Estimates, from a fitted model

Columns: ML-estimated Debye temperature [kelvins]; ML-estimated shear modulus [gigapascals]; ML-estimated linear expansion coefficient [10⁻⁶/K]
NiGe2Ir3, 260 74 9.5
PdBi3Mn, 112 11.4 17.3
ZrTaTiNbHf, 187 33.8 6.8
Ta0.9Hf0.1, 246 67 6.8
FeOs2Se5, 267 49.9 10.5
MnF1.4S0.6, 364 32.5 13.3
Bi4Ga3K3Se12, 163 12.9 20.6
La2Ir2O7, 391 66 8.4
TlBa2YCu2S6.2O0.8, 248 27.5 15.8
Re4Ca11Se24, 210 20.5 14.7
CaP12Pd4 (Im-3, No. 204), 396 54 9.1
Co2Mg9K, 340 23.5 21.4
YB2O4Br, 409 39.3 11.2
PtPdNb, 339 100 8.8
Fe2.64SiSe0.2Te1.8, 245 26.7 13.8
VSbPdO6, 477 73 6.9
V3Zn, 386 59 9.2
In0.74Al0.26B2, 489 82 11.5
Al2GeO5, 723 92 7.3
Na3Mg2SbO6, 587 68 15.5
Co3Ga2Dy, 386 70 11.4
Sn4Fe2Hf, 281 52 13.7
Zr6Si2Fe, 361 69 9.5
Pd0.39N0.61, 314 37.0 10.9
Co0.21Y0.79, 222 22.0 12.5
SiIr2B2, 333 107 8.0
FeCaGe, 319 40.4 15.7
Li3Er2Cu2Ge2C20, 394 34.7 12.2
SiW2, 403 133 7.1
W8Au37.72Zn3.28, 181 41.9 13.2
Ti2.71Ni2Sn0.29, 393 65 11.3
Ni3Mn2Si3, 480 81 13.0